## Mg2PtF6 (Pnnm)
ML-r2SCAN+U results
predicted band gap E_g: 2.69 eV

## Cu3Au(111) deposited on Y-terminated yttrium diboride (11−21)
ML-r2SCAN+rVV10 results
remark: this method failed a lab check
ideal work of separation (W_sep): 2.49 J/m²

## 1L-MoSSe (S side down)/thallium(0001) interface
ML-r2SCAN+rVV10 with HSE06 band edges results
remark: this method failed a lab check
n-type Schottky barrier: 0.17 eV

## Au9Mn4 (I4/m)
ML-r²SCAN results
predicted band gap E_g: 0.00 eV

## In0.5625Ga0.4375As0.0625Sb0.9375/MgSe0.5Te0.5 on a (001) GaSb substrate
ML-HSE06 with spin–orbit coupling results
remark: this method failed a lab check
conduction band lineup (MgSe0.5Te0.5 measured from In0.5625Ga0.4375As0.0625Sb0.9375): 0.81 eV

## Rb2HgGe (Cmcm)
ML-HSE results
ε_∞: 8.2

## MoCd8Ni7Si16P32 (I-4)
ML-r²SCAN results
bulk modulus B_0: 99 GPa

## amorphous Bi48Ti35Ta17 oxide
ML-r2SCAN with HSE06's shift results
remark: a learned potential made the glass; this method failed a lab check
predicted Tauc optical gap: 3.73 eV